Estimates for ideal, clean interfaces

formula & functional & remark & result \\
\hline
Pm-3m MgAu (111)/P6$_3$/mmc CaIn$_2$P$_2$ (0001) interface & ML-r2SCAN+rVV10 & this method failed a lab check: work of separation & separation work 1.82 J/m² \\
R3m Sb$_2$TeSe$_2$ (0001)/Fm-3m LiCl (100) interface & ML-r2SCAN+rVV10 & - & separation work 0.25 J/m² \\
Tl (0001) in contact with Bi$_2$O$_3$ (−101) (bismite structure) & ML-r2SCAN+rVV10 & this method failed a lab check: a work of adhesion's change between two substrates & ideal work of separation (W$_{sep}$) 0.57 J/m² \\
Fd-3m LaPt2(111) on R-3m NaRhO2(0001) & ML-r2SCAN+rVV10 & this method failed a lab check: work of separation & separation work 1.61 J/m² \\
P-3m1 TiS$_2$ (0001)/6H SiC (0001)B interface & ML-r2SCAN+rVV10 & - & separation work 1.13 J/m² \\
Pm-3n Mo3Si(100) on P6/mmm ZrB2(10-11) & ML-r2SCAN+rVV10 & - & separation work 3.7 J/m² \\
R-3m Ba$_3$V$_2$O$_8$ (01-12)/Pm-3m TlBr (110) interface & ML-r2SCAN+rVV10 & - & separation work 0.75 J/m² \\
Ni(111) on TaB(111) (CrB structure) & ML-r2SCAN+rVV10 & this method has passed no lab check, and failed one on pairs that react & ideal work of separation (W$_{sep}$) 4.72 J/m² \\
Fm-3m CoSi$_2$ (111)/Pc Ag$_2$ZnSiS$_4$ (010) interface & ML-r2SCAN+rVV10 & this method failed a lab check: work of separation & separation work 1.13 J/m² \\
Pca2$_1$ HfO$_2$ (210)/R-3 CaSnF$_6$ (01-12) interface & ML-r2SCAN+rVV10 & - & separation work 0.96 J/m² \\
P4$_2$/mnm IrO$_2$ (110)/Fm-3m LiH (100) interface & ML-r2SCAN+rVV10 & this method failed a lab check: work of separation & separation work 2.55 J/m² \\
Fm-3m Ca (100)/Pnma PdSi (101) interface & ML-r2SCAN+rVV10 & - & separation work 2.11 J/m² \\
P6$_3$/mmc Ru (0001)/P6$_3$/mmc Ta$_2$AlC (0001) interface & ML-r2SCAN+rVV10 & - & separation work 6.12 J/m² \\
P4/mmm TaRu (110)/Fm-3m ZrN (100) interface & ML-r2SCAN+rVV10 & - & separation work 3.49 J/m² \\
P6/mmm YGa$_2$ (10-11)/I4/m Ga$_2$Te$_5$ (101) interface & ML-r2SCAN+rVV10 & this method failed a lab check: work of separation & separation work 1.17 J/m² \\
Zr (0001) in contact with Sn-terminated Zr$_2$SnC (0001) (211 MAX structure) & ML-r2SCAN+rVV10 & this method has passed no lab check, and failed one on pairs that react & ideal work of separation (W$_{sep}$) 3.5 J/m² \\